Estimates for ideal, clean interfaces

According to ML-predicted r²SCAN+rVV10, ScAl3(100) (Pm-3m) covered by Hf3Si2(100) (P4/mbm) has a work of separation of 3.1 J/m².
According to ML-predicted r²SCAN+rVV10, CdZnTe2(001) (P-4m2) [zincblende (100)] covered by Ag3Sn(001) (Pmmn) (remark: this method failed a lab check: work of separation) has a work of separation of 0.6 J/m².
At the ML-predicted r²SCAN+rVV10 level, MgF2(110) (P42/mnm) covered by NiMnSb(110) (F-43m) (remark: this method failed a lab check: work of separation) shows a work of separation of 0.5 J/m².
According to ML-predicted r²SCAN+rVV10, I4/mcm CuAl2(110) on P63/mcm Y5Si3(0001) has a work of separation of 2.9 J/m².
At the ML-predicted r²SCAN+rVV10 level, LiBr(110) (Fm-3m) covered by BaCO3(001) (Pnma) shows a work of separation of 0.6 J/m².
According to ML-predicted r²SCAN+rVV10, Si3N4(10-10) (P31c) covered by ZrTe(10-10) (P-6m2) (remark: this method failed a lab check: work of separation) has a work of separation of 0.8 J/m².
According to ML-predicted r²SCAN+rVV10, LiZn(111) (Fd-3m) covered by NbC(100) (Fm-3m) has a work of separation of 1.4 J/m².
At the ML-predicted r²SCAN+rVV10 level, CoSi(111) (P213) covered by TiSe2(0001) (P-3m1) shows a work of separation of 1.9 J/m².
According to ML-predicted r²SCAN+rVV10, ZnWO4(111) (P2/c) covered by BAs(110) (F-43m) has a work of separation of 0.6 J/m².
According to ML-predicted r²SCAN+rVV10, ScAs(100) (Fm-3m) covered by IrGe(011) (Pnma) has a work of separation of 1.4 J/m².
At the ML-predicted r²SCAN+rVV10 level, Ca2AsI(0001) (R-3m) covered by K2O(111) (Fm-3m) shows a work of separation of 0.3 J/m².
At the ML-predicted r²SCAN+rVV10 level, Pm-3n V3Sb(100) on Fm-3m LaTe(100) shows a work of separation of 1.6 J/m².
At the ML-predicted r²SCAN+rVV10 level, P-3m1 Sc2C(01-11) on Im-3m Mo(110) shows a work of separation of 3.6 J/m².
According to ML-predicted r²SCAN+rVV10, PtAs2(100) (Pa-3) covered by SrHBr(001) (P4/nmm) has a work of separation of 0.5 J/m².
According to ML-predicted r²SCAN+rVV10, BaSnO3(110) (Pm-3m) covered by AgLaOS(102) (P4/nmm) has a work of separation of 1.3 J/m².
According to ML-predicted r²SCAN+rVV10, LiZnN(110) (F-43m) covered by Rh(100) (Fm-3m) (remark: this method failed a lab check: work of separation) has a work of separation of 2.7 J/m².